{"compound": "V(110) deposited on Al2SiO5(101)", "method": "ML-r²SCAN+rVV10 with HSE06 band edges", "electron injection barrier [eV]": 2.4}
{"compound": "Al(001) on CaCO3(10−14) (calcite structure)", "method": "ML-r²SCAN+rVV10 with HSE06 band edges", "electron injection barrier [eV]": 2.9}
{"compound": "Bi impurity in Ag at T = 550 K", "method": "ML-r²SCAN", "free energy of solute segregation to grain boundaries [eV]": -0.3}
{"compound": "Co2Ta", "space_group": "Pnma", "system": "(011) surface plane", "method": "ML-r²SCAN", "E_surf [J m⁻²]": 2.8}
{"compound": "Cu3MnLa2Ge4", "space_group": "P-4m2", "system": "(112) surface plane", "method": "ML-r²SCAN", "work function [eV]": 3.9}
{"compound": "CdBi2O4", "space_group": "C2/m", "method": "ML-r²SCANh", "remark": "without LO-TO splitting", "maximum zone-center phonon frequency (no LO-TO splitting) [cm^-1]": 576}
{"compound": "Au4CaBaO4", "space_group": "I4_1/amd", "method": "ML-DD-RSH-CAM with spin-orbit coupling", "predicted electronic band gap [eV]": 3.2}
{"compound": "RaSrLaGaSnO3", "space_group": "Pbcm", "system": "(111) surface", "method": "ML-r²SCAN", "E_surf [J m⁻²]": 0.7}
{"compound": "tetragonal BiOBr(001)/cubic BP(110) heterojunction", "method": "ML-r²SCAN+rVV10 with HSE06 band edges", "VBM of BiOBr relative to BP [eV]": -1.8}
{"compound": "TaLi2CsSi4O12", "space_group": "C2", "method": "ML-r²SCAN", "compression modulus [GPa]": 65}
{"compound": "Au4Tl2Se3", "space_group": "Pmmn", "method": "ML-r²SCAN", "G-modulus [GPa]": 8}
{"compound": "Ga5Ag13", "space_group": "Pm", "system": "(011) surface plane", "method": "ML-r²SCAN", "work function [eV]": 4.3}
{"compound": "GaMg2AgS4", "space_group": "I-42m", "system": "point defect Mg(Ag), in the growth that favours it most", "method": "ML-r²SCAN with HSE06 band edges", "remark": "further charges may be stable", "midgap formation energy [eV]": 0.2}
{"compound": "interface of GaAs1−xSbx (x = 0.4375) with Al0.375Ga0.625As0.9375P0.0625, pseudomorphic on InP(110)", "method": "ML-HSE06 with spin–orbit coupling", "remark": "this method failed a lab check", "VBM of GaAs0.5625Sb0.4375 relative to Al0.375Ga0.625As0.9375P0.0625 [eV]": 0.4}
{"compound": "VZnBiSrO6", "space_group": "Pnma", "method": "ML-r²SCANh", "static relative permittivity": 14}
{"compound": "rhombohedral Ba2BiSbO6(11-20)/matlockite-type PbBrF(001) heterojunction", "method": "ML-r²SCAN+rVV10 with HSE06 band edges", "VBM of Ba2BiSbO6 relative to PbBrF [eV]": 1.1}
{"compound": "TiO(OH)2", "space_group": "P21/c", "system": "(100) surface, from the bulk band edges", "method": "ML-HSE06", "ionization potential [eV]": 7.9}
{"compound": "K2NaNbSe4", "space_group": "I-42m", "system": "interstitial Se", "method": "ML-r²SCAN+rVV10 with HSE06 band edges", "remark": "further charges may be stable", "acceptor ionization energy (0/-1) [eV]": 2.1}
{"compound": "a-Sr13.5Al11.4Si9.7Mg7.6O57.7", "method": "ML-HSE06", "remark": "a learned potential made the glass", "predicted gap with tail states [eV]": 5.1}
{"compound": "gold (Au)", "space_group": "Fm-3m", "system": "(100) surface plane", "method": "ML-r²SCAN", "work function [eV]": 5.1}
{"compound": "TmWO4", "space_group": "P-1", "system": "(001) surface", "method": "ML-r²SCAN", "E_surf [J m⁻²]": 1.2}
{"compound": "Pt4Pd3Nb", "space_group": "I4/mmm", "method": "ML-r²SCAN", "plasma energy [eV]": 3.8}
{"compound": "Ga3CoLa6", "space_group": "P2_1/c", "system": "(110) surface plane", "method": "ML-PBEsol", "work function [eV]": 2.8}
{"compound": "Sr2ScRuO6", "space_group": "P-1", "method": "ML-r²SCAN", "E_form [eV atom⁻¹]": -2.8}